Estimated by a model fitted to DFT

| Compound | Functional | Remark | Work of separation [J/m²] |
|---|---|---|---|
| P6422 TaSi2(10-10) on R-3m NaInSe2(11-20) | ML-estimated r2SCAN+rVV10 | this method failed a lab check: work of separation | 1.6 |
| MnBi(10-10)/Bi(01-12) interface | ML-estimated r2SCAN+rVV10 | - | 0.8 |